Approximate values from a learned model for real and hypothetical materials (not calculations):

formula; space group; system; theory; result
Hf9V7Ge3Ru12Pt; R-3m; -; ML-DFT (r2SCAN); absorption cross section per unit volume of a small sphere in water from 700 to 1350 nm 3.1 μm²/μm³
Ni2Y2Ge; Immm; -; ML-DFT (r2SCAN); imaginary part of the interband dielectric function at 3 eV 12
AlMg2Co5; P1; -; ML-DFT (r2SCAN); hyperbolic bandwidth 0.00 eV
La3Ru2Ga3; C2/m; -; ML-DFT (r2SCAN); imaginary part of the interband dielectric function at 0.5 eV 62
Ti2SrC6; Immm; -; ML-DFT (r2SCAN); volume 12 Å³ per atom
Sn3Zr5; P63/mcm; -; ML-DFT (r2SCAN); E_coh per atom 5.4 eV atom⁻¹
Ru2ScMg6Ca2; Aea2; -; ML-DFT (r2SCAN); electronic DOS at the Fermi energy 0.53 per eV per atom
In2MnTbCa3Te7; Pmmm; -; ML-r²SCAN+rVV10; imaginary part of the interband dielectric function at 1.25 eV 2.5
AgLi3Ba2Ge2Se2S6; Cm; -; ML-r²SCAN+rVV10; band gap pressure coefficient -36 meV/GPa
Cu5Cr; Cmmm; -; ML-DFT (r2SCAN); v_l 5.2 km s⁻¹
Pt3NiLa2Si4; P4/mmm; -; ML-DFT (r2SCAN); universal elastic anisotropy (A_U) 0.4
BiRb3S3; P213; -; ML-r²SCAN+rVV10 and r²SCAN; I_IR of the strongest band 439 km/mol
MoTi3Bi5YO18; P1; -; ML-DFT (r2SCAN); electron DOS effective mass 4 m_0
bcc Li(110) on a hexagonal TiB2(0001) substrate; -; -; ML-r²SCAN+rVV10; CPD -2.9 eV
Ba2As2Sb3; C2/m; -; ML-r²SCAN+rVV10; electrical resistivity times electron MFP 37 ×10⁻¹⁶ Ω m²
TaSc; P4/nmm; -; ML-DFT (r2SCAN); imaginary part of the interband dielectric function at 2 eV 17
Sn2AuCu6; C2/m; -; ML-DFT (r2SCAN); imaginary part of the interband dielectric function at 0.5 eV 80
P4/mmm TaRu(101) on Fd-3m C(100); -; -; ML-r²SCAN+rVV10; shortest distance across the interface 2.0 Å
ZrVFe6; P4/mmm; -; ML-DFT (r2SCAN); imaginary part of the interband dielectric function at 2 eV 27
Zn4Au3CoSr2; P-4m2; -; ML-DFT (r2SCAN); first (lowest) plasmon energy 10 eV
In5Zn2Rh5; Pmn21; -; ML-r²SCAN+rVV10; absorption cross section per unit volume of a small sphere in water from 700 to 1350 nm 5.6 μm²/μm³
Ho2BeS2O14Te2; P-1; at a temperature of 300 K; ML-r²SCAN+U; κ_L along c 1.7 W m⁻¹ K⁻¹
Ra2CaMn3H6O10; P21; -; ML-r²SCAN+U+rVV10; Θ_D from the first moment of the phonon DOS 1252 K
Ag2GaKP2Se8; P-421c; -; ML-r²SCAN with spin–orbit coupling; VB spin splitting 2.0 meV
Mo2In; I4/mmm; -; ML-DFT (r2SCAN); minimum Drude plasma frequency over polarization directions 3.3 eV
BaNiF4 (barium nickel fluoride); C2/m; at a temperature of 300 K; ML-DFT (r2SCAN); C_V per unit volume 2.5 MJ/(m³ K)
Nb2In2Ga; C2/m; -; ML-DFT (r2SCAN); resistivity × MFP along the best axis 18 ×10⁻¹⁶ Ω m²
C6H12N2O7As2; Cc; -; ML-r²SCAN+rVV10 shifted to the HSE06 gap; zero-frequency electronic birefringence Δn(0) 0.06
ordered Hf0.5Zr2.5C2; C2/m; -; ML-DFT (r2SCAN); root mean square (RMS) electron velocity on the Fermi surface 2.9 ×10⁵ m/s
CdBiRbBr6; P312; -; ML-r²SCAN+rVV10 shifted to the HSE06 gap; reciprocal dispersive power 16
W2Ta5Ti; I4/mmm; -; ML-DFT (r2SCAN); smallest intraband plasma frequency 5.3 eV
Zr2N; P2/c; -; ML-DFT (r2SCAN); elastic modulus c11 296 GPa